Q: What does ML-HSE06 hybrid DFT give for RaAg2SnF8 (P2/m)?
A: The reflectance below the gap is 0.0446.

Q: What does ML-HSE06 hybrid DFT give for Ti2ZnBaO6 (I4mm, No. 107)?
A: The reflectance below the gap is 0.124.

Q: What does ML-HSE06 hybrid DFT give for AlInBeTeSe3 (P1, No. 1)?
A: The reflectance below the gap is 0.190.

Q: What does ML-HSE06 hybrid DFT give for Cs2RbMn3Zn3Cl15 (C2/c)?
A: The reflectance below the gap is 0.0657.

Q: What does ML-HSE06 hybrid DFT give for Mo2SnMg3O9 (Pnn2, No. 34)?
A: The reflectance below the gap is 0.138.

Task: estimate the ML-HSE06 hybrid DFT result for GdHgH10C6O6 (Pm-3m, No. 221).
Answer: reflectance below the gap 0.0496

Q: What does ML-r2SCAN and r2SCAN+rVV10 give for TaSe3 (P21/m, No. 11)?
A: The reflectance below the gap is 0.344.

Task: estimate the ML-r2SCAN+U and HSE06 result for Ni9As4P2H6O30 (P63/mmc).
Answer: reflectance below the gap 0.074

Q: What does ML-HSE06 hybrid DFT give for V2Ge4Se13 (P-1, No. 2)?
A: The reflectance below the gap is 0.198.

Task: estimate the ML-r2SCAN and HSE06 result for InAlGeF7 (P21/c, No. 14).
Answer: reflectance below the gap 0.0526

Q: What does ML-PBEsol+U give for RuZnCl6 (P21/m, No. 11)?
A: The reflectance below the gap is 0.129.

Q: What does ML-PBEsol+U give for Ti2FeSrO6 (P1, No. 1)?
A: The reflectance below the gap is 0.169.